Ba2 F10 Mg3 (space group C2/m, No. 12), antisite F on the Mg sublattice (F_Mg) by ML-DD-RSH-CAM (remark: further charges may be stable) => ε(+/0) − Ev 2.91 eV
Ge1 Te1 Y2 (space group P4/mmm, No. 123) by ML-r²SCAN+rVV10 => estimated energy band gap 0.00 eV
Cs1 F2 Rb1 (space group P2, No. 3) by ML-r²SCAN and r²SCAN+rVV10 => electronic part of the relative permittivity (εel) 2.18
glassy Si0.84P0.16O1.44N0.43 by ML-r²SCAN+rVV10 (remark: a learned potential made the glass) => energy of formation -2.35 eV atom⁻¹
Ca0.5Pb0.5HfO3/SrZr0.75Hf0.25O3 on LaInO3(001) by an ML model of a dielectric-dependent hybrid+SOC (remark: this method failed a lab check) => CBO (second layer relative to the first layer) 0.15 eV
As1 Au1 Se4(01-1) slab (space group P-1, No. 2), from the bulk band edges by ML-HSE06 => ionization potential 5.86 eV
Ge4 Se3 Te1 (space group P-1, No. 2), antisite Te on the Ge sublattice (Te_Ge), Δμ at the growth limit of lowest defect ΔHf by ML-r²SCAN+rVV10 with HSE06 band edges (remark: further charges may be stable) => energy of defect formation with the Fermi level at the gap centre 1.41 eV
Th3B2N3 (space group P2/m) by ML-r2SCAN => room-temperature resistivity 39.1 uOhm cm
TaCr2 on GaSb(001) by ML-r2SCAN => interfacial energy γ 1.10 J m⁻²
Al1 La3 Te6(010) slab (space group P2_1/m, No. 11) by ML-r2SCAN => ionization potential 5.03 eV
c-BN (110) contacted by Mo2C by ML-r²SCAN with HSE06 band edges (remark: this method failed a lab check) => n-type Schottky barrier 2.97 eV
La0.5Y0.5Al0.75Sc0.25O3/LaScO3 on YSc0.25In0.75O3(001) by an ML model of a dielectric-dependent hybrid+SOC (remark: this method failed a lab check) => VBO (first layer relative to the second layer) -0.08 eV
amorphous SiO2/HfO2 with an oxide layer of 50% La and 50% Ta by ML-r2SCAN (remark: a learned potential made the glass; this method failed a lab check; the HfO2 is largely crystalline) => Vt shift -0.363 V
P4/nmm LaOF (100)/P6_3/mcm Zr5Si3 (10-10) stack by ML-r²SCAN+rVV10 (remark: this method failed a lab check) => work of separation 1.85 J m⁻²
Bi11 Hf20 Te1 (space group Amm2, No. 38) by ML-PBEsol => formation energy -0.25 eV atom⁻¹
Ni4In (space group I4/m), (110) surface by ML-r2SCAN => surface formation energy 1.80 J m⁻²